Estimates, from a fitted model

# ML-estimated total thermal conductivity [W/(m K)]; ML-estimated enthalpy of formation from the elements [eV/atom]; ML-estimated modulus of compression [GPa]; ML-estimated Debye temperature [kelvins]
CaI2Cl8: 0.74 -1.0 10.2 140
Ca0.98Mg0.02CO3: 2.3 -2.5 71 502
CdCoSbSe: 7.3 -0.31 71 228
NaAgFe2In2Se6: 1.0 -0.58 36.8 184
CuLaSCl2: 0.8 -1.9 49.3 252
Mn5Si0.73P0.27B2: 9 -0.41 166 590
Cs0.1SrTl0.9PS4 [Pnma]: 0.73 -1.1 26.7 205
Cu0.2111B4.0109C: 31 -0.11 195 1190
RbMoClO6: 1.1 -1.1 20.8 224
In2AlSb3 (indium aluminum antimonide): 5.0 -0.19 50 230
La3Al5O12: 6.8 -3.6 154 576
Nd0.01La1.99C2.931: 3.0 -0.34 90 348
Ca3GdAl2As5 (calcium gadolinium aluminum arsenide): 1.6 -1.1 56 293
Ca3Sb8S10Cl10: 0.9 -1.1 26.2 212
Pb0.67Ge0.33O: 2.2 -1.3 35.4 220
Ca2PdO3 (calcium palladium oxide): 5.5 -2.4 120 498